Neural-network predictions for possibly hypothetical materials.

When a K dopant on a Sn site in MgSnGe₂O₆ in C2/c is calculated with ML-r²SCAN with HSE06 band edges (remark: further charges may be stable), the transition level above valence band (0/-1) is 1.05 eV.
We ran ML-DFT-HSE06 on C on P's site in CdP2 in P43212 (remark: further charges may be stable) and found that its transition level above valence band (0/-1) is 0.58 eV.
When a Li dopant on a Zn site in CZSiS in I4̄2m is calculated with ML-DFT-HSE06 (remark: further charges may be stable), the transition level above valence band (0/-1) is 0.13 eV.
We ran ML-DFT-HSE06 on a native Si interstitial in Rb₂SiSe₃ in P2₁/c (remark: further charges may be stable) and found that its transition level above valence band (0/-1) is 2.27 eV.
When antisite Te on the Zn sublattice in Zn₂TeS in R3m is calculated with ML-DFT-HSE06 (remark: further charges may be stable), the transition level above valence band (0/-1) is 0.91 eV.
We ran ML-r²SCAN+rVV10 with HSE06 band edges on antisite Cu on the Ga sublattice in Cu₂Ga₂Te₃S in C2 (remark: further charges may be stable) and found that its transition level above valence band (0/-1) is 0.09 eV.
We ran ML-r²SCAN+rVV10 with HSE06 band edges on a Li dopant on a Mg site in Mg₃AlP₃ in Cmce (remark: further charges may be stable) and found that its transition level above valence band (0/-1) is 0.19 eV.
We ran ML-DFT-HSE06 on a S dopant on a F site in barium hexafluoroantimonate in P1̄ (remark: further charges may be stable) and found that its transition level above valence band (0/-1) is 5.87 eV.
When a Li dopant on a Mg site in defect chalcopyrite magnesium gallium selenide is calculated with ML-DFT-HSE06 (remark: further charges may be stable), the transition level above valence band (0/-1) is 0.46 eV.
When a Sr dopant on an Al site in MgAlBO₄ in P2₁/m is calculated with ML-DFT-HSE06 (remark: further charges may be stable), the transition level above valence band (0/-1) is 1.23 eV.
We ran ML-DD-RSH-CAM on a K dopant on a Ba site in barium zinc fluoride in Cmc2₁ (remark: further charges may be stable) and found that its transition level above valence band (0/-1) is 2.80 eV.
We ran ML-r²SCAN+rVV10 with HSE06 band edges on a Ti dopant on a Sb site in RbSb₂ in C2/m (remark: further charges may be stable) and found that its transition level above valence band (0/-1) is 0.59 eV.
When a Br dopant on a Se site in CaYTlTeSe₂ in Cmcm is calculated with ML-DFT-HSE06 (remark: further charges may be stable), the transition level above valence band (0/-1) is 1.78 eV.
We ran ML-DD-RSH-CAM on a N dopant on a Te site in TeTa₂O₆ in C2/c (remark: further charges may be stable) and found that its transition level above valence band (0/-1) is 1.59 eV.
We ran ML-r²SCAN with HSE06 band edges on Mg on Al's site in CuAlSi2As4 in I-42m (remark: further charges may be stable) and found that its transition level above valence band (0/-1) is 0.05 eV.
We ran ML-r²SCAN+rVV10 with HSE06 band edges on a Sn dopant on a S site in Sc₃RhS₆ in R3̄ (remark: further charges may be stable) and found that its transition level above valence band (0/-1) is 1.41 eV.
We ran ML-DFT-r2SCAN on N on S's site in HfS2 in P63/mmc (remark: further charges may be stable) and found that its transition level above valence band (0/-1) is 0.08 eV.
When C on P's site in Li5GeP3 in R3 is calculated with ML-r²SCAN+rVV10 with HSE06 band edges (remark: further charges may be stable), the transition level above valence band (0/-1) is 0.30 eV.
When interstitial Ti in Bi2Ti4O11 in C2/c is calculated with ML-DFT-HSE06 (remark: further charges may be stable), the transition level above valence band (0/-1) is 3.47 eV.
We ran ML-r²SCAN with HSE06 band edges on a Cl dopant on an O site in SrCrSeO₆ in C2 (remark: further charges may be stable) and found that its transition level above valence band (0/-1) is 2.55 eV.
When Mg vacancy in MgSnSb2 in I-42d is calculated with ML-DFT-HSE06 (remark: further charges may be stable), the transition level above valence band (0/-1) is 0.23 eV.
We ran ML-DD-RSH-CAM on a native S interstitial in Li₂WS₄ in I4̄2m (remark: further charges may be stable) and found that its transition level above valence band (0/-1) is 3.32 eV.
When a C dopant on an O site in terbium borate in R3̄c is calculated with ML-DFT-HSE06 (remark: further charges may be stable; 4f levels left out), the transition level above valence band (0/-1) is 3.52 eV.
We ran ML-DD-RSH-CAM on an As dopant on a S site in Ag₂NiCr₂S₆ in C2/m (remark: further charges may be stable) and found that its transition level above valence band (0/-1) is 0.69 eV.